{"formula": "BiOCl(001)/CaGeN2(100)", "xc": "ML-r2SCAN+rVV10", "closest atomic contact across the interface [angstrom]": 2.38}